formula  space group  theory  remark  result
Rb4Na2ScGaF12  R-3m  ML-r2SCAN shifted to the HSE06 gap  -  refractive index n (λ = 589 nm) 1.4
Y3MgAg  P21/m  ML-DFT-r2SCAN  probably metallic, and in good metals electrons carry most of the heat  minimum lattice thermal conductivity 0.48 W/(m·K)
Hf5TiC6  P-3m1  ML-DFT-r2SCAN  -  Ranganathan–Ostoja-Starzewski anisotropy index 0.013
SrGaPt2Ir2  I4/mmm  ML-DFT-r2SCAN  probably metallic, and in good metals electrons carry most of the heat  minimum lattice thermal conductivity 0.69 W/(m·K)
BaTl2O4  C2/m  ML-r2SCAN+rVV10 and r2SCAN  -  effective longitudinal optical phonon frequency 46 meV
Sc4GeAs3  P-3m1  ML-DFT-r2SCAN  -  633 nm reflectance 40 %
Ta9Al2CoB5  C2  ML-DFT-r2SCAN  -  DOS at EF with SOC 0.37 per eV per atom
Hf2Mg4Zr3Ni6Ru5F60  Cm  ML-r2SCAN+U+rVV10  -  magnetisation μ0M 0.05 T
Ac2ScN2  C2/m  ML-DFT-r2SCAN  -  elastic constant C66 41 GPa
Dy2Ti5Sn  Cmcm  ML-DFT-r2SCAN  -  elastic constant C13 58 GPa
Y3CuO7  C2221  ML-r2SCAN shifted to the HSE06 gap  -  predicted blueshift of the absorption onset from the bandgap 0.18 eV
Pd5AgAu2  Pbam  ML-DFT-r2SCAN  -  interband ε2 at 3 eV 10
Ba5Zr8AgSn  C2/m  ML-DFT-r2SCAN  -  D(EF) 0.8 per eV per atom
Zr3SiNi  P4/mbm  ML-DFT-r2SCAN  -  current spin polarization 8 %
Na2BeCl4  Pnma  ML-r2SCAN+SOC  -  valence-band spin splitting 0.0 meV
Sr2Mn9Ga  Cmmm  ML-DFT-r2SCAN  -  hydrostatic bulk modulus 49 GPa